Machine-learning estimates, not calculations

| Crystal | Case | Theory | Result |
|---|---|---|---|
| wurtzite AlN | single Na interstitial with Sn occupying one Al site as its nearest neighbour | ML-HSE06 | fixed-charge binding energy (q = +2) -0.5 eV |
| monoclinic ZrO2 | Cl_O-Li_Zr complex | ML-estimated HSE06 | energy lowering upon pairing, Cl_O(+1) + Li_Zr(+1) → Cl_O–Li_Zr(+2) 1.92 eV |
| sapphire (Al2O3) | Re-on-Al substitution and K at an interstitial site side by side | surrogate HSE06 | binding energy (positive if they attract) (Re_Al(-2) + K_i(+1) → Re_Al–K_i(-1)) 1.75 eV |
| monoclinic HfO2 | Ag at a site normally held by Hf adjacent to Zr on the Hf sublattice | ML-predicted HSE06 | complex binding energy for total charge -1 0.08 eV |